Machine-learning estimates for materials that may not exist

When K(110) on Li-ended LiAlO2(101) (γ-LiAlO2 structure) is calculated with ML-r²SCAN+rVV10 with HSE06 band edges, the electron injection barrier is 1.01 eV. When the (21-34) surface of HfCr$_{16}$C$_7$N$_8$ (space group #166) is calculated with ML-RPBE, the adsorption energy of atomic hydrogen at the GGA-RPBE level is -0.50 eV. We ran ML-r²SCAN on scandium iron copper phosphide (Sc$_2$Fe$_4$CuP$_3$) (space group #115) and found that its modulus of rigidity is 61 GPa. When Ge$_2$N$_3$H (space group #176) is calculated with ML-r²SCAN, the electron effective mass is 0.32 m0. We ran ML-r²SCAN on amorphous SiGeTaON (26.6 at.% Si, 5.4 at.% Ge, 3.9 at.% Ta, 44.9 at.% O and 19.2 at.% N) (remark: a learned potential made the glass) and found that its predicted energy gap including band tails is 2.63 eV. When Ga dissolved in Cu at 900 K is calculated with ML-r²SCAN, the Gibbs energy of GB segregation is -0.22 eV. We ran ML-r²SCAN+rVV10 with HSE06 band edges on Pnma YScO3(001) on I41/amd BaCu2O2(001) and found that its ΔE$_v$ (film relative to the substrate) is -1.27 eV. We ran ML-r²SCAN on Ti as a dilute alloying solute in Cu (space group #141) and found that its solution energy relative to the elemental solute is 0.23 eV. When the (11-20) surface of Sr$_6$BiGa(BO$_3$)$_6$ (space group #148) (from the bulk band edges) is calculated with ML-r²SCAN, the ionization potential is 3.97 eV. When Cd$_{14}$Hg$_7$SbCl$_{45}$F$_6$ (space group #71) is calculated with ML-r²SCAN+rVV10, the predicted VBM–CBM gap is 1.62 eV. When the (100) surface of hafnium vanadium germanide (HfVGe$_2$) (space group #129) is calculated with ML-GGA-PBEsol, the E$_{vac}$ − E$_F$ is 4.27 eV. We ran ML-r²SCAN with HSE06 band edges on silicon incorporated on the aluminum sublattice ($\mathrm{Si_{Al}}$) in ordered Ga$_{0.125}$Al$_{0.875}$N (space group #8) (at the chemical potential limit most favorable to the defect) (remark: further charges may be stable) and found that its formation energy (E$_F$ = E$_g$/2) is -0.12 eV. We ran ML-r²SCAN with HSE06's shift on amorphous W4Se96 (remark: a learned potential made the glass; this method failed a lab check) and found that its predicted E$_{Tauc}$ is 1.41 eV. We ran ML-r²SCAN+rVV10 on C$_{14}$H$_{13}$ClN$_2$PdSe (space group #2) and found that its electron effective mass is 7.3 m0. We ran ML-r²SCAN on amorphous silicon magnesium niobium oxide (Mg/(Si+Mg+Nb) = 0.1, Nb/(Si+Mg+Nb) = 0.09) (remark: a learned potential made the glass) and found that its static k value is 4.98. When rhombohedral Ga$_2$O$_3$ (10-11) covered by SrO (100) is calculated with ML-r²SCAN+rVV10 with HSE06 band edges, the ΔE$_v$ (film relative to the substrate) is 1.86 eV.